These calculated values have been blurred a little, so none is exact

The C_N–V_Al center in AlN (aluminium nitride) was studied in approximate hybrid DFT (HSE06) (remark: C_N–v_Al(+4) can rearrange into a lower defect; C_N–v_Al(+4) may not be converged; C_N–v_Al(+3) can rearrange into a lower defect; C_N–v_Al(+3) may not be converged; C_N–v_Al can rearrange into a lower defect), where its transition level below conduction band (+4/+3) equals 4.71 eV. Sc on Hf's site next to Ti on Hf's site in HfO2 (Pca21) was studied in approximate hybrid DFT (HSE06) (remark: some electrons of Sc_Hf–Ti_Hf(-6) may be the host's own; Sc_Hf–Ti_Hf(-6) may not be converged), where its transition level above valence band (-3/-6) equals 5.96 eV. The N_C–S_C center in 4H-carborundum (P6₃mc) was studied in approximate hybrid DFT (HSE06), where its binding energy (positive if they attract) (N_C(+1) + S_C(0) → N_C–S_C(+1)) equals 0.25 eV. Within approximate hybrid DFT (HSE06), the As_N–Mn_Ga center in GaN (gallium mononitride) is found to have a binding energy (positive if they attract) (between neutral defects) of 1.09 eV. Ge on Si's site next to S on Si's site in diamond cubic Si (Fd-3m) was studied in approximate hybrid DFT (HSE06), where its transition level above valence band (+1/0) equals 1.16 eV. Within approximate hybrid DFT (HSE06), the C_Al–Cl_O center in alpha-aluminum(III) oxide (remark: C_Al–Cl_O can rearrange into a lower defect) is found to have a binding energy (positive if they attract) (C_Al(-1) + Cl_O(+1) → C_Al–Cl_O(0)) of 1.76 eV. Within approximate hybrid DFT (HSE06), Ga on Si's site next to interstitial O in zinc-blende SiGe (F-43m) (an ordered alloy) is found to have a binding energy (positive if they attract) (Ga_Si(-1) + O_i(0) → Ga_Si–O_i(-1)) of -0.17 eV.